Task: estimate the ML-r2SCAN result for BiSb₂S₄ (No. 60) (at 300 K).
Answer: lattice thermal conductivity 0.92 W/(m K)